A fitted model's guesses for real and hypothetical materials (not simulated directly)

| Compound | Space group | Theory | Permittivity at 633 nm (ε1) |
|---|---|---|---|
| Fe5 Nb1 Zn4 | P4/mmm, #123 | ML-r²SCAN | -3.2 |
| Ir1 La2 Rh1 Zn4 | Amm2, #38 | ML-r²SCAN | 1.1 |
| Ag19 Au6 Mg15 Zn9 | I-4, #82 | ML-r²SCAN | -17.0 |
| Al4CuIn3 | P4/mmm | ML-r²SCAN | -40.3 |
| Ge3 Ir4 Pd2 Y3 | Fmmm, #69 | ML-r²SCAN | 0.6 |
| HfZrMnFe | F-43m | ML-r²SCAN | 0.6 |
| La2 Os3 Ru1 | R-3m, #166 | ML-r²SCAN | -12.4 |
| Cd2 Gd1 Sn1 | P4/mmm, #123 | ML-r²SCAN | -6.0 |
| Al2 Ge3 Sr10 Ti1 Zn2 | Pmm2, #25 | ML-r²SCAN | 1.5 |
| Ga2 Li5 Te1 | I4/mcm, #140 | ML-r²SCAN | 2.9 |
| As4 Hf1 Sc1 Sm2 | Ima2, #46 | ML-r²SCAN | 10.2 |
| C7 Cr8 Ir1 | P-6m2, #187 | ML-r²SCAN | 5.8 |
| Ga2 Mg4 Pd1 Pt1 | P-6m2, #187 | ML-r²SCAN | -1.8 |
| Sr2 Te3 Y1 | Immm, #71 | ML-r²SCAN+rVV10 | 3.5 |
| Ag2 Ba1 Ru3 | P6/mmm, #191 | ML-r²SCAN | -5.7 |
| Ge2 La3 Y1 | P4/mmm, #123 | ML-r²SCAN | 1.4 |